Machine-learning estimates for possibly hypothetical materials (not simulated directly).

[ML-r²SCAN] LaMnAl3 (space group P21/m): optical reflectivity R at 650 nm = 57.7 %